Sc(0001) on SrO(001) (rock salt structure)
functional: ML-r²SCAN+rVV10
remark: this method failed a lab check
contact angle θ: 104 deg

Na2BeCl4 (Pnma), Cl on Na's site, in the growth that favours it most
functional: ML-r²SCAN with HSE06 band edges
remark: further charges may be stable
energy of formation for net charge 0 with the electron chemical potential at the VBM: 1.90 eV

CrO₆TiY₂ (P2₁/c), 300 K
functional: ML-r²SCAN+U
thermal diffusivity of the lattice: 2.43 mm²/s

MgScY₃ (P3̄)
functional: ML-r²SCAN
θ_Debye: 271 K

PdTi₂W (P4/mmm)
functional: ML-r²SCAN
reflectivity at the dip: 50.6 %

Ba4Zr6Ti2NiO21 (Pmc21)
functional: ML-r²SCAN
crystallographic density D_x: 5.79 g/cc

Ag₆Ge₃S₈Se₄Zn₃ (P6̄2m)
functional: ML-r²SCAN
elastic constant C13: 41 GPa

HNaNd₂O₃ (Immm)
functional: ML-r²SCAN
electron density-of-states effective mass: 1.07 mₑ

Co₂La₇Sn₃ (Cmmm)
functional: ML-r²SCAN
absorptive part of the interband relative permittivity at 0.5 eV: 43.5

Y2Ag3AuAl4 (P-4m2)
functional: ML-r²SCAN
longitudinal acoustic velocity: 4.57 km/s

N₂SiY₃ (P6₃/mmc)
functional: ML-r²SCAN
ρλ along the most favorable axis: 22.5 ×10⁻¹⁶ Ω m²

Fe₂Mg₄Zn (P4/mmm)
functional: ML-r²SCAN
reflectivity (633 nm): 60.9 %

Cs₂CuO₅V (P2₁/m)
functional: ML-r²SCAN+U
E(lowest non-FM order) − E(FM): -11 meV per magnetic atom

CsO₉U₃ (P3̄)
functional: ML-r²SCAN
cohesion energy: 6.55 eV/atom

I4/mmm Ca4Sb2O(001) on P42/mnm SnO2(100)
functional: ML-r²SCAN+rVV10 with HSE06 band edges
conduction band offset ΔE_c (positive if lower in the substrate): 2.06 eV

Sr2TcMoO6 (Fm-3m)
functional: ML-r²SCAN
pressure coefficient of the band gap dE_g/dP: -16 meV/GPa